Properties predicted by machine learning (not calculations).

trigonal Li2CeN2(0001) with an orthorhombic PdSi(011) overlayer was studied in ML-r²SCAN+rVV10 (remark: this method failed a lab check), where its work of separation (WoS) equals 1.63 J/m². amorphous Te62Al25Hf13 oxide was studied in ML-r²SCAN with HSE06's shift (remark: a learned potential made the glass; this method failed a lab check), where its predicted optical band gap (Tauc) equals 3.81 eV. Within ML-r2SCAN meta-GGA, Li6As3H26C6N9 (Cmc21, #36) is found to have a predicted energy gap of 2.93 eV. Within ML-DD-RSH-CAM, the Al_Sb defect in Cs6AlSb3 (P21/m, #11) (remark: further charges may be stable) is found to have a (0/+) level relative to the valence band maximum of 0.49 eV.